These calculated values have been blurred a little, so none is exact

4H-SiC (P6_3mc, no. 186), complex formed by Si-site Mg and Si-site Be by approximate HSE06 hybrid DFT => binding energy (positive if they attract) (Be_Si(-1) + Mg_Si(-1) → Be_Si–Mg_Si(-2)) 0.26 eV
orthorhombic Si2N2O (Cmc2_1, no. 36), complex formed by a H interstitial defect and N on the O site by approximate HSE06 hybrid DFT => binding energy (positive if they attract) (N_O(-1) + H_i(-1) → N_O–H_i(-2)) -0.5 eV
m-HfO2, complex formed by Hf-site Zr and Hf-site Si by approximate HSE06 hybrid DFT => binding energy (positive if they attract) (Si_Hf(+1) + Zr_Hf(0) → Si_Hf–Zr_Hf(+1)) 0.16 eV
2H-MoS2 (P63/mmc), Cl on S's site next to Cl on S's site by approximate HSE06 hybrid DFT => binding energy (positive if they attract) (between neutral defects) 0.21 eV
zinc-blende GaAs (F-43m, no. 216), complex formed by Ga-site Mg and Ga-site Cu by approximate HSE06 hybrid DFT => binding energy (positive if they attract) (Fermi level at the valence band's top) -0.01 eV
wurtzite GaN, complex formed by a F interstitial defect and Ga-site Be by approximate HSE06 hybrid DFT (remark: Be_Ga–F_i can rearrange into a lower defect; F_i can rearrange into a lower defect) => binding energy (positive if they attract) (Be_Ga(-1) + F_i(+1) → Be_Ga–F_i(0)) 1.87 eV
cubic MgO (Fm-3m, no. 225), complex formed by O-site N and O-site N by approximate HSE06 hybrid DFT => binding energy (positive if they attract) (Fermi level at mid-gap) -0.2 eV
monoclinic ZrO2 (P2_1/c, no. 14), complex formed by O-site N and Zr-site Ge by approximate HSE06 hybrid DFT => binding energy (positive if they attract) (between neutral defects) 0.79 eV
HfZrO4 (Pc), La on Zr's site next to Si on Hf's site, an ordered alloy by approximate HSE06 hybrid DFT => binding energy (positive if they attract) (La_Zr(-1) + Si_Hf(0) → La_Zr–Si_Hf(-1)) 0.63 eV
β-Si3N4, complex formed by Si-site Mg and Si-site Hf by approximate HSE06 hybrid DFT => binding energy (positive if they attract) (Hf_Si(0) + Mg_Si(0) → Hf_Si–Mg_Si(0)) -0.08 eV
diamond-cubic Ge (Fd-3m, no. 227), complex formed by a lattice vacancy and a substitutional P atom by approximate HSE06 hybrid DFT => binding energy (positive if they attract) (Fermi level at mid-gap) 0.67 eV
sapphire (Al2O3), complex formed by an O vacancy and O-site N by approximate HSE06 hybrid DFT => binding energy (positive if they attract) (N_O(0) + v_O(+2) → N_O–v_O(+2)) 0.49 eV
diamond cubic Si (Fd-3m, no. 227), complex formed by a substitutional Te atom and a substitutional S atom by approximate HSE06 hybrid DFT => binding energy (positive if they attract) (between neutral defects) 1.82 eV
beta-Ga2O3 (C2/m, no. 12), complex formed by Ga-site Li and O-site C by approximate HSE06 hybrid DFT (remark: C_O–Li_Ga(-2) has rearranged away from the named sites) => binding energy (positive if they attract) (C_O(0) + Li_Ga(-2) → C_O–Li_Ga(-2)) -0.01 eV
h-BN, complex formed by B-site Mg and B-site Al by approximate HSE06 hybrid DFT (remark: Al_B–Mg_B(+1) has rearranged away from the named sites) => binding energy (positive if they attract) (Fermi level at the valence band's top) 0.43 eV
rutile GeO2 (P42/mnm), As on Ge's site next to Si on Ge's site by approximate HSE06 hybrid DFT => binding energy (positive if they attract) (As_Ge(+1) + Si_Ge(0) → As_Ge–Si_Ge(+1)) 0.29 eV